Machine-learning estimates, not calculations

We ran ML-predicted r²SCAN+rVV10 on Ir(001) on Zr-ended CaZrO3(010) (orthorhombic perovskite structure) (remark: this method failed a lab check: a work of adhesion's change between two substrates) and found that its W_sep is 1.84 J m⁻².